Machine-learning estimates, not calculations

Task: estimate the surrogate r2SCAN+rVV10 result for P4/nmm ZrS(001) on Pnma ZrPtGe(100).
Answer: work of separation 2.01 J/m²

Task: estimate the surrogate r2SCAN+rVV10 result for CrB-type NiB(010) grown on palmierite-type Ba3V2O8(0001) (remark: this method failed a lab check: work of separation).
Answer: work of separation 0.41 J/m²

Task: estimate the surrogate r2SCAN+rVV10 result for γ-Ni(111) grown on body-centered cubic W(110).
Answer: work of separation 5.28 J/m²

Task: estimate the surrogate r2SCAN+rVV10 result for wurtzite-structured ZnO(10−10) covered by Pb(001) (remark: this method failed a lab check: a work of adhesion's change between two substrates).
Answer: work of separation 0.74 J/m²

Task: estimate the surrogate r2SCAN+rVV10 result for Ta-terminated CuAl2-structured Ta2B(001) covered by Ni(001) (remark: this method has passed no lab check, and failed one on pairs that react).
Answer: work of separation 5.44 J/m²

Task: estimate the surrogate r2SCAN+rVV10 result for Fm-3m Al(111) on Pnma YScO3(110) (remark: this method failed a lab check: work of separation).
Answer: work of separation 1.44 J/m²

Q: What does surrogate r2SCAN+rVV10 give for Pnma IrGe(001) on P6322 Ni3N(10-11)?
A: The work of separation is 3.78 J/m².

Q: What does surrogate r2SCAN+rVV10 give for orthorhombic IrGe(001) grown on orthorhombic Pt2Ge3(001)?
A: The work of separation is 3.5 J/m².

Task: estimate the surrogate r2SCAN+rVV10 result for La-terminated X1 oxyorthosilicate-structured La2SiO5(010) covered by Al(111) (remark: this method failed a lab check: a work of adhesion's change between two substrates).
Answer: work of separation 1.32 J/m²

Q: What does surrogate r2SCAN+rVV10 give for cubic MgAu(111) grown on orthorhombic NiGe(101)?
A: The work of separation is 2.06 J/m².

Task: estimate the surrogate r2SCAN+rVV10 result for Pmn21 WTe2(001) on Pm-3m LaZn(100).
Answer: work of separation 1.57 J/m²

Task: estimate the surrogate r2SCAN+rVV10 result for monoclinic Pt3Si(10-1) grown on hexagonal V2AlC(0001).
Answer: work of separation 4.6 J/m²

Task: estimate the surrogate r2SCAN+rVV10 result for body-centered cubic Mo(110) grown on proustite Ag3AsS3(11-20) (remark: this method failed a lab check: work of separation).
Answer: work of separation 2.54 J/m²

Q: What does surrogate r2SCAN+rVV10 give for TaN(10-10) (P-6m2) grown on anticotunnite Cs2S(100) (remark: this method failed a lab check: work of separation)?
A: The work of separation is 0.56 J/m².

Q: What does surrogate r2SCAN+rVV10 give for tetragonal Cu2ZnGeS4(110) grown on monoclinic SrSiO3(11-1)?
A: The work of separation is 0.5 J/m².

Q: What does surrogate r2SCAN+rVV10 give for tetragonal LaOBr(001) grown on rhombohedral KPrTe2(10-14)?
A: The work of separation is 0.26 J/m².

Task: estimate the surrogate r2SCAN+rVV10 result for β-Mn-type Mo3Al2C(100) grown on orthorhombic Cs2P3(001) (remark: this method failed a lab check: work of separation).
Answer: work of separation 0.57 J/m²

Task: estimate the surrogate r2SCAN+rVV10 result for Ti(0001) on ZrSi(111) (FeB structure) (remark: this method has passed no lab check, and failed one on pairs that react).
Answer: work of separation 3.98 J/m²

Task: estimate the surrogate r2SCAN+rVV10 result for hexagonal TiB2(10-11) grown on cubic YPt3(110).
Answer: work of separation 4.25 J/m²

Task: estimate the surrogate r2SCAN+rVV10 result for cubic SrPd2(111) grown on rhombohedral LaAlO3(0001) (remark: this method failed a lab check: work of separation).
Answer: work of separation 1.42 J/m²

Task: estimate the surrogate r2SCAN+rVV10 result for SiO2(110) (rutile type) covered by Li(110) (remark: this method failed a lab check: a work of adhesion's change between two substrates).
Answer: work of separation 1.58 J/m²

Q: What does surrogate r2SCAN+rVV10 give for P6222 NbGe2(10-10) on Ibam Ba2ZnAs2(110) (remark: this method failed a lab check: work of separation)?
A: The work of separation is 1.28 J/m².

Q: What does surrogate r2SCAN+rVV10 give for Pm-3m ScPd3(100) on Pmmn Cu3Sn(001)?
A: The work of separation is 2.97 J/m².

Q: What does surrogate r2SCAN+rVV10 give for delafossite-structured PdCoO2(01−12) covered by Ce(111) (remark: this method has passed no lab check, and failed one on pairs that react)?
A: The work of separation is 3.45 J/m².

Task: estimate the surrogate r2SCAN+rVV10 result for La(111) on ZrC(110) (rock salt structure) (remark: this method has passed no lab check, and failed one on pairs that react).
Answer: work of separation 3.43 J/m²

Q: What does surrogate r2SCAN+rVV10 give for CuAu-type NbIr(100) grown on cubic ScS(100)?
A: The work of separation is 2.9 J/m².

Task: estimate the surrogate r2SCAN+rVV10 result for I41md NbP(001) on Fm-3m Co2MnGe(110).
Answer: work of separation 4.33 J/m²

Q: What does surrogate r2SCAN+rVV10 give for face-centered cubic Al(100) grown on B2 NdHg(111)?
A: The work of separation is 2.03 J/m².

Task: estimate the surrogate r2SCAN+rVV10 result for orthorhombic CuSe2(010) grown on hexagonal TaB2(10-11).
Answer: work of separation 1.25 J/m²

Q: What does surrogate r2SCAN+rVV10 give for P-6m2 NbN(10-11) on I4/mcm KInTe2(110) (remark: this method failed a lab check: work of separation)?
A: The work of separation is 2.07 J/m².

Q: What does surrogate r2SCAN+rVV10 give for cubic ZnTe(110) grown on tetragonal Cu2ZnSiTe4(110)?
A: The work of separation is 0.58 J/m².

Q: What does surrogate r2SCAN+rVV10 give for cubic PtAl(111) grown on cubic LaB6(111)?
A: The work of separation is 2.29 J/m².